# ML estimates for real and hypothetical materials (not simulated directly)

Within ML-r²SCAN, Sc₆Zr₂As (scandium zirconium arsenide) in P-3m1, No. 164 is found to have an estimated energy band gap of 0.0 eV.

K₂CuCrSe₄ (potassium copper chromium selenide) in Fddd, No. 70 was studied in ML-r²SCANh, where its estimated energy band gap equals 0.4 eV.